Approximate values from a learned model for materials that may not exist:

formula & space group & functional & mean sound velocity v$_m$ [km s⁻¹] \\
\hline
orthorhombic DyCrB$_4$ & Cmmm & ML-r2SCAN & 5.93 \\